# Approximate values from a learned model for known or invented materials

## triclinic MnAl2PtO7 in P1, O vacancy diffusion, ion charge: -2, path: the easiest
ML-r2SCAN+U on a learned potential's paths results
migration barrier: 1.54 eV